Surrogate-model predictions

crystal, theory, remark, work of separation [J/m²]
P-3m1 MgAl2C2(10-11) on P-3m1 La2O2S(01-11), estimated r²SCAN+rVV10, -, 1.06
trigonal MgBe2N2 (0001) on trigonal La2O3 (0001), estimated r²SCAN+rVV10, -, 0.94
tetragonal Nb5Te4 (110) on monoclinic Hf2Te (001), estimated r²SCAN+rVV10, -, 1.29
V (110)/Ta3N5 (011), estimated r²SCAN+rVV10, this method failed its lab check, 3.61
tetragonal MnAl (201) on tetragonal TiAl (101), estimated r²SCAN+rVV10, -, 3.34
CuZn (110)/Sn-terminated CaSnO3 (010), estimated r²SCAN+rVV10, this method failed a lab check: a work of adhesion's change between two substrates, 1.52
P6222 TaGe2(10-10) on Im-3m Ta(110), estimated r²SCAN+rVV10, -, 4.07
Pd(111) on CaMoO4(001) (scheelite structure), estimated r²SCAN+rVV10, this method failed a lab check: a work of adhesion's change between two substrates, 0.76
B2 YAg (111) on hexagonal Mg (10-11), estimated r²SCAN+rVV10, -, 1.86
tetragonal BaTiO3 (110) on cubic PbTe (110), estimated r²SCAN+rVV10, -, 0.51
cubic ZnS (100) on scheelite-type HfGeO4 (001), estimated r²SCAN+rVV10, -, 0.53
hexagonal Tm (0001) on trigonal HfTe2 (0001), estimated r²SCAN+rVV10, -, 1.82
R-3m Y2C(10-14) on P63/mmc Co(0001), estimated r²SCAN+rVV10, -, 2.82
cubic ZrC (100) on AlB2-type YbSi2 (11-20), estimated r²SCAN+rVV10, -, 1.69
P4/mmm CoPt(101) on R-3m RbTbSe2(11-20), estimated r²SCAN+rVV10, this method failed a lab check: work of separation, 1.5
Pnnm PtGe2(010) on Pm-3m ScPt3(100), estimated r²SCAN+rVV10, -, 3.33
Pm-3m LaCd(100) on Pmc21 InGaN2(010) [wurtzite (10-10)], estimated r²SCAN+rVV10, this method failed a lab check: work of separation, 2.64
rhombohedral KErTe2 (11-20) on trigonal Ge2Sb2Te5 (0001), estimated r²SCAN+rVV10, -, 0.32
orthorhombic TiSi (110) on tetragonal ZrSiS (001), estimated r²SCAN+rVV10, -, 0.95
trigonal Ni2In3 (0001) on orthorhombic Bi2O2S (110), estimated r²SCAN+rVV10, this method failed a lab check: work of separation, 0.65
P4/mmm PdHg(101) on F-43m InSb(100), estimated r²SCAN+rVV10, this method failed a lab check: work of separation, 1.09
R-3m NaLuS2(0001) on R-3m NaHoS2(0001), estimated r²SCAN+rVV10, -, 1.44
cubic Ba3SnO (110) on tetragonal Hf5Te4 (100), estimated r²SCAN+rVV10, -, 0.57
hexagonal Ti (0001) on cubic PrN (100), estimated r²SCAN+rVV10, this method failed a lab check: work of separation, 2.75
cubic ScAl3 (100) on B2 HoRh (111), estimated r²SCAN+rVV10, -, 3.46
D0a TaNi3 (010) on M'-GdTaO4 (010), estimated r²SCAN+rVV10, this method failed a lab check: work of separation, 1.93
P-62m Pd2Si(10-10) on P2/c ScNbO4(010), estimated r²SCAN+rVV10, this method failed a lab check: work of separation, 0.81
Pm-3m Ti3AlN(110) on P63/mmc Cd(0001), estimated r²SCAN+rVV10, -, 2.61
R-3 Pd20Te7(01-12) on I4/mcm Ta2B(101), estimated r²SCAN+rVV10, -, 3.96
tetragonal YSi2 (103) on tetragonal La2O2Te (103), estimated r²SCAN+rVV10, this method failed a lab check: work of separation, 1.1
tetragonal MnAl (001) on orthorhombic AlInN2 (100) [wurtzite (11-20)], estimated r²SCAN+rVV10, this method failed a lab check: work of separation, 2.69
cubic SrTiO3 (100) on tetragonal Si3Ge (110) [diamond structure (100)], estimated r²SCAN+rVV10, -, 1.8